{"formula": "a-HfO2-GeO2 (35 mol% GeO2, balance HfO2)", "xc": "ML-r2SCAN+rVV10", "remark": "a learned potential made the glass", "dens. [g/cm³]": 7.57}
{"formula": "amorphous Ta21As20Se59", "xc": "ML-r2SCAN+rVV10", "remark": "a learned potential made the glass", "dens. [g/cm³]": 6.04}
{"formula": "a-ZnO-SnO2-Ga2O3 (22.1 mol% SnO2 and 10.5 mol% Ga2O3, balance ZnO)", "xc": "ML-r2SCAN+rVV10", "remark": "a learned potential made the glass", "dens. [g/cm³]": 5.82}
{"formula": "amorphous Sb58Zr11Se22S9", "xc": "ML-r2SCAN+rVV10", "remark": "a learned potential made the glass", "dens. [g/cm³]": 5.57}
{"formula": "amorphous Ge40Si14Te46", "xc": "ML-r2SCAN+rVV10", "remark": "a learned potential made the glass", "dens. [g/cm³]": 5.05}
{"formula": "a-ZrO2-Sc2O3-HfO2-Al2O3 (29.1 mol% HfO2, 15.2 mol% Sc2O3 and 6.1 mol% Al2O3, balance ZrO2)", "xc": "ML-r2SCAN+rVV10", "remark": "a learned potential made the glass", "dens. [g/cm³]": 5.98}
{"formula": "a-HfO2-Ta2O5-Al2O3 (26.3 mol% Ta2O5 and 19.7 mol% Al2O3, balance HfO2)", "xc": "ML-r2SCAN+rVV10", "remark": "a learned potential made the glass", "dens. [g/cm³]": 7.51}
{"formula": "amorphous Al95La5 oxynitride with 15% N", "xc": "ML-r2SCAN+rVV10", "remark": "a learned potential made the glass", "dens. [g/cm³]": 3.37}
{"formula": "a-TeO2-SnO2-Al2O3 (18.3 mol% SnO2 and 7.5 mol% Al2O3, balance TeO2)", "xc": "ML-r2SCAN+rVV10", "remark": "a learned potential made the glass", "dens. [g/cm³]": 5.40}
{"formula": "Ti86B7Si7 metallic glass", "xc": "ML-DFT-r2SCAN", "remark": "a learned potential made the glass", "dens. [g/cm³]": 4.51}
{"formula": "a-S53Ge37Ta10", "xc": "ML-r2SCAN+rVV10", "remark": "a learned potential made the glass", "dens. [g/cm³]": 4.02}
{"formula": "a-Al2O3-SrO-SiO2 (34.2 mol% Al2O3 and 9.4 mol% SiO2, balance SrO)", "xc": "ML-r2SCAN+rVV10", "remark": "a learned potential made the glass", "dens. [g/cm³]": 3.62}
{"formula": "a-Si81Ge19", "xc": "ML-r2SCAN+rVV10", "remark": "a learned potential made the glass", "dens. [g/cm³]": 3.94}
{"formula": "a-Al2O3-HfO2-Ta2O5 (29.5 mol% Al2O3 and 22 mol% Ta2O5, balance HfO2)", "xc": "ML-r2SCAN+rVV10", "remark": "a learned potential made the glass", "dens. [g/cm³]": 6.99}
{"formula": "a-B0.61Sc0.2W0.19O0.73N0.7", "xc": "ML-r2SCAN+rVV10", "remark": "a learned potential made the glass", "dens. [g/cm³]": 4.05}
{"formula": "a-As45Ge34Sb21", "xc": "ML-r2SCAN+rVV10", "remark": "a learned potential made the glass", "dens. [g/cm³]": 5.38}
{"formula": "amorphous Nb82Ti18 oxide", "xc": "ML-r2SCAN+rVV10", "remark": "a learned potential made the glass", "dens. [g/cm³]": 4.17}
{"formula": "a-Se49Ge30S21", "xc": "ML-r2SCAN+rVV10", "remark": "a learned potential made the glass", "dens. [g/cm³]": 3.67}
{"formula": "a-SnO2-Al2O3-In2O3 (21.4 mol% Al2O3 and 4.4 mol% In2O3, balance SnO2)", "xc": "ML-r2SCAN+rVV10", "remark": "a learned potential made the glass", "dens. [g/cm³]": 5.74}
{"formula": "a-Se52Te41Sb7", "xc": "ML-r2SCAN+rVV10", "remark": "a learned potential made the glass", "dens. [g/cm³]": 5.16}
{"formula": "a-In2O3-ZnO-WO3 (28.2 mol% In2O3 and 23.1 mol% WO3, balance ZnO)", "xc": "ML-r2SCAN+rVV10", "remark": "a learned potential made the glass", "dens. [g/cm³]": 6.64}
{"formula": "a-As53Se30Ge17", "xc": "ML-r2SCAN+rVV10", "remark": "a learned potential made the glass", "dens. [g/cm³]": 4.61}
{"formula": "Co72Fe15B13 metallic glass", "xc": "ML-DFT-r2SCAN", "remark": "a learned potential made the glass", "dens. [g/cm³]": 8.37}
{"formula": "amorphous WO3/La2O3-doped TiO2 (7.4 mol% WO3 and 5.8 mol% La2O3)", "xc": "ML-r2SCAN+rVV10", "remark": "a learned potential made the glass", "dens. [g/cm³]": 4.57}
{"formula": "a-Al0.56Si0.28Y0.16O1.34N0.2", "xc": "ML-r2SCAN+rVV10", "remark": "a learned potential made the glass", "dens. [g/cm³]": 3.35}
{"formula": "amorphous Al71Zr26Ge3 oxide", "xc": "ML-r2SCAN+rVV10", "remark": "a learned potential made the glass", "dens. [g/cm³]": 3.95}
{"formula": "a-SiO2-Y2O3-Al2O3 (26.1 mol% Y2O3 and 14.8 mol% Al2O3, balance SiO2)", "xc": "ML-r2SCAN+rVV10", "remark": "a learned potential made the glass", "dens. [g/cm³]": 3.66}
{"formula": "amorphous Hf64La33Si3 oxide", "xc": "ML-r2SCAN+rVV10", "remark": "a learned potential made the glass", "dens. [g/cm³]": 8.08}
{"formula": "amorphous Si45Ni32Ca16Sn7 oxide", "xc": "ML-r2SCAN+rVV10", "remark": "a learned potential made the glass", "dens. [g/cm³]": 3.46}
{"formula": "amorphous Ge90Ni10 oxynitride with 9% N", "xc": "ML-r2SCAN+rVV10", "remark": "a learned potential made the glass", "dens. [g/cm³]": 4.00}
{"formula": "W74Ta26 metallic glass", "xc": "ML-DFT-r2SCAN", "remark": "a learned potential made the glass", "dens. [g/cm³]": 16.63}
{"formula": "a-Al0.63Si0.22Zr0.15O0.93N0.5", "xc": "ML-r2SCAN+rVV10", "remark": "a learned potential made the glass", "dens. [g/cm³]": 3.50}